Estimated by a model fitted to DFT

SiTe2 (01-11) covered by PrCd (100) | ML-r2SCAN+rVV10 | work per unit area to separate the interface into two free surfaces 2.46 J/m^2
Pnma TiSi(110) on C2/m NbSb2(20-1) | ML-r2SCAN+rVV10 | work per unit area to separate the interface into two free surfaces 1.73 J/m^2
PtSn (10-10) covered by Pa (110) | ML-r2SCAN+rVV10 | work per unit area to separate the interface into two free surfaces 3.08 J/m^2
CuAlS2 (110) covered by RbTmO2 (10-14) | ML-r2SCAN+rVV10 | work per unit area to separate the interface into two free surfaces 0.98 J/m^2
PbS (110) covered by BaZrN2 (001) | ML-r2SCAN+rVV10 | work per unit area to separate the interface into two free surfaces 0.65 J/m^2
Nb2O5 (001) covered by Pd3Sn (110) | ML-r2SCAN+rVV10 (remark: this method failed a lab check: work of separation) | work per unit area to separate the interface into two free surfaces 0.92 J/m^2
Pna21 ZnGeN2(010) on R-3m KLaO2(10-14) | ML-r2SCAN+rVV10 | work per unit area to separate the interface into two free surfaces 1.63 J/m^2
Nb3Sn (100) covered by TiSi2 (010) (Cmcm) | ML-r2SCAN+rVV10 | work per unit area to separate the interface into two free surfaces 3.51 J/m^2
hexagonal YSi2 (10-11) covered by IrSi (010) | ML-r2SCAN+rVV10 | work per unit area to separate the interface into two free surfaces 2.76 J/m^2
TmTl (110) covered by Ti5Te4 (100) | ML-r2SCAN+rVV10 | work per unit area to separate the interface into two free surfaces 1.15 J/m^2
Ta2N (0001) covered by HfMo2 (111) | ML-r2SCAN+rVV10 | work per unit area to separate the interface into two free surfaces 6.75 J/m^2
PtSi (100) covered by Hf (0001) | ML-r2SCAN+rVV10 | work per unit area to separate the interface into two free surfaces 4.19 J/m^2
corundum-structured Ga2O3 (11−20) with a Sr (001) overlayer | ML-r2SCAN+rVV10 (remark: this method failed a lab check: a work of adhesion's change between two substrates) | reversible work per unit area to separate the interface into two free surfaces 1.86 J/m^2
I4/m Zr5Te4(100) on Fm-3m LaH2(111) | ML-r2SCAN+rVV10 | work per unit area to separate the interface into two free surfaces 0.85 J/m^2
Nb2AlC (0001) covered by tetragonal MoO2 (100) | ML-r2SCAN+rVV10 | work per unit area to separate the interface into two free surfaces 3.61 J/m^2
Pnma FeB(001) on F-43m InAs(110) | ML-r2SCAN+rVV10 (remark: this method failed a lab check: work of separation) | work per unit area to separate the interface into two free surfaces 1.47 J/m^2